Machine-learning estimates, not calculations

{"formula": "Fm-3m VH2(111) on Pm-3m Fe4N(111)", "xc": "surrogate r2SCAN+rVV10", "interface separation energy [J/m2]": 3.87}
{"formula": "NbIr3(100) [Pm-3m] on top of ScGe2(010) [Cmcm]", "xc": "surrogate r2SCAN+rVV10", "interface separation energy [J/m2]": 5.72}
{"formula": "MoO2(101) [P4_2/mnm] on top of ZrGe(010) [Pnma]", "xc": "surrogate r2SCAN+rVV10", "interface separation energy [J/m2]": 2.43}
{"formula": "BeTe(110) [F-43m] on top of InSe(0001) [P-6m2]", "xc": "surrogate r2SCAN+rVV10", "interface separation energy [J/m2]": 0.17}
{"formula": "R-3m Sr2NI(10-14) on Fddd RuAl2(001)", "xc": "surrogate r2SCAN+rVV10", "interface separation energy [J/m2]": 1}
{"formula": "P4/mbm Ta3B2(100) on P42/mnm MgF2(110)", "xc": "surrogate r2SCAN+rVV10", "remark": "this method failed a lab check: work of separation", "interface separation energy [J/m2]": 0.86}
{"formula": "BiI3(0001) [R-3] on top of SrMg2N2(0001) [P-3m1]", "xc": "surrogate r2SCAN+rVV10", "interface separation energy [J/m2]": 0.38}
{"formula": "NiAl(110) on B-ended ReB2(0001) (rhenium diboride structure)", "xc": "surrogate r2SCAN+rVV10", "remark": "this method has passed no lab check, and failed one on pairs that react", "work of interfacial separation per unit area [J/m2]": 2.72}
{"formula": "Pm-3m YPt3(100) on Pm-3m LaMg(110)", "xc": "surrogate r2SCAN+rVV10", "interface separation energy [J/m2]": 4.07}
{"formula": "Nb2AlC(0001) [P6_3/mmc] on top of GaAs(111)B [F-43m]", "xc": "surrogate r2SCAN+rVV10", "remark": "this method failed a lab check: work of separation", "interface separation energy [J/m2]": 3.64}
{"formula": "Cmcm YGe(001) on Pm-3m BaSnO3(110)", "xc": "surrogate r2SCAN+rVV10", "remark": "this method failed a lab check: work of separation", "interface separation energy [J/m2]": 2.13}
{"formula": "Be(0001) [P6_3/mmc] on top of SrSnO3(010) [Pnma]", "xc": "surrogate r2SCAN+rVV10", "remark": "this method failed a lab check: work of separation", "interface separation energy [J/m2]": 2.49}
{"formula": "C2/m Nb6C5(021) on Im-3m Mo(110)", "xc": "surrogate r2SCAN+rVV10", "interface separation energy [J/m2]": 3.86}
{"formula": "Ti2AlC(0001) [P6_3/mmc] on top of Ti3InN(111) [Pm-3m]", "xc": "surrogate r2SCAN+rVV10", "interface separation energy [J/m2]": 4.92}
{"formula": "Ti(0001) coating on Hf-terminated HfB2(0001)", "xc": "surrogate r2SCAN+rVV10", "remark": "this method has passed no lab check, and failed one on pairs that react", "work of interfacial separation per unit area [J/m2]": 4.48}
{"formula": "P4/mmm TiAlN2(110) [rock salt (100)] on I4/mmm VNi3(101)", "xc": "surrogate r2SCAN+rVV10", "interface separation energy [J/m2]": 2.89}
{"formula": "Sc2C(0001) [P-3m1] on top of CaPtF6(01-12) [R-3]", "xc": "surrogate r2SCAN+rVV10", "remark": "this method failed a lab check: work of separation", "interface separation energy [J/m2]": 6.97}
{"formula": "Ru(0001) [P6_3/mmc] on top of ZnCO3(10-14) [R-3c]", "xc": "surrogate r2SCAN+rVV10", "remark": "this method failed a lab check: work of separation", "interface separation energy [J/m2]": 0.82}
{"formula": "In(001) [I4/mmm] on top of SrGd2O4(001) [Pnma]", "xc": "surrogate r2SCAN+rVV10", "remark": "this method failed a lab check: work of separation", "interface separation energy [J/m2]": 0.76}
{"formula": "ZrRh3(111) [Pm-3m] on top of MoS2(0001) [R3m]", "xc": "surrogate r2SCAN+rVV10", "remark": "this method failed a lab check: work of separation", "interface separation energy [J/m2]": 1.96}
{"formula": "YPd3(100) [Pm-3m] on top of SrCl2(110) [Fm-3m]", "xc": "surrogate r2SCAN+rVV10", "remark": "this method failed a lab check: work of separation", "interface separation energy [J/m2]": 0.8}
{"formula": "Cs2SnCl6(110) [Fm-3m] on top of BaZnF4(010) [Cmc2_1]", "xc": "surrogate r2SCAN+rVV10", "interface separation energy [J/m2]": 0.19}
{"formula": "C2/c Pd5B2(100) on P63/mmc Hf(10-10)", "xc": "surrogate r2SCAN+rVV10", "interface separation energy [J/m2]": 4.84}
{"formula": "LiGa(100) [Fd-3m] on top of Co(111) [Fm-3m]", "xc": "surrogate r2SCAN+rVV10", "interface separation energy [J/m2]": 2.54}
{"formula": "P63/mmc Hf(0001) on Pmn21 Cu2CdSiSe4(010)", "xc": "surrogate r2SCAN+rVV10", "remark": "this method failed a lab check: work of separation", "interface separation energy [J/m2]": 2.37}
{"formula": "Ti2AlN(0001) [P6_3/mmc] on top of VRh3(111) [Pm-3m]", "xc": "surrogate r2SCAN+rVV10", "interface separation energy [J/m2]": 5.45}
{"formula": "YIr2(100) [Fd-3m] on top of Pt(110) [Fm-3m]", "xc": "surrogate r2SCAN+rVV10", "interface separation energy [J/m2]": 4.94}
{"formula": "Pt2B(0001) [P6_3/mmc] on top of Rb2S(111) [Fm-3m]", "xc": "surrogate r2SCAN+rVV10", "remark": "this method failed a lab check: work of separation", "interface separation energy [J/m2]": 0.49}
{"formula": "Sc(0001) coating on corundum-type In2O3(01−12)", "xc": "surrogate r2SCAN+rVV10", "remark": "this method failed a lab check: a work of adhesion's change between two substrates", "work of interfacial separation per unit area [J/m2]": 5.57}
{"formula": "I41/amd Sn(110) on F-43m ScNiSb(110)", "xc": "surrogate r2SCAN+rVV10", "remark": "this method failed a lab check: work of separation", "interface separation energy [J/m2]": 1.82}
{"formula": "P6/mmm CoSn(20-21) on C2/c LaNbO4(110)", "xc": "surrogate r2SCAN+rVV10", "remark": "this method failed a lab check: work of separation", "interface separation energy [J/m2]": 0.75}
{"formula": "NiB(111) [Cmcm] on top of WS2(0001) [P6_3/mmc]", "xc": "surrogate r2SCAN+rVV10", "remark": "this method failed a lab check: work of separation", "interface separation energy [J/m2]": 0.36}